Output of a DFT surrogate for real and hypothetical materials.

ML-r2SCAN gives a (10-1)-oriented surface of monoclinic Nb₁₅Ir₃Sn₂ (P2/m, monoclinic) a specific surface energy of 2.4 J/m2.